Estimated by a model fitted to DFT

We ran estimated HSE06 on interstitial Br atoms with charge +1 in ZnS (zinc-blende) and found that its migration energy is 0.75 eV.

We ran ML-estimated HSE06 on Li on Zn's site next to S on Se's site in zinc-blende ZnSe and found that its binding energy of the neutral pair is 0.18 eV.